Surrogate-model predictions

ML-predicted DFT-HSE06 run on monoclinic hafnium oxide, La_Hf-F_O pair finished: pair binding energy (F_O^1- + La_Hf^1- ⇌ (F_O–La_Hf)^2-, positive if bound) = 0.54 eV